Estimates, from a fitted model

# ML-estimated thermal conductivity λ [W m⁻¹ K⁻¹]; ML-estimated energy of formation [eV/atom]; ML-estimated Debye temperature θ_D [K]
GaGeTe3 is 1.04 -0.27 181
TbCl3O12 is 1.91 -0.64 290
BaLiAs [#129] is 1.97 -1.11 261
Ni0.98Fe0.02O is 21.5 -1.26 591
KBiSeO is 0.89 -1.13 190
LaGaWO6 is 3.12 -2.73 384
Mn3Si2P6 is 6.8 -0.44 576
CaFPbBiS3 is 0.92 -1.41 222
Ba0.8La0.001F2.2 is 1.63 -3.48 262
Ni5Si2P is 18.9 -0.54 412
Sr(FeGa3)4 is 7.7 -0.24 342
Y1.2Sr2.7Sn0.76S0.24O7.35 is 1.72 -3.09 446
AgSb0.95Bi0.05S2 is 0.358 -0.23 172
Li0.084Na0.616Ba0.1Nb0.9Ti0.3O3 [#221] is 1.99 -2.86 520
ZrNiO3 is 6.0 -2.72 559
Gd3SbO7 is 1.68 -3.24 438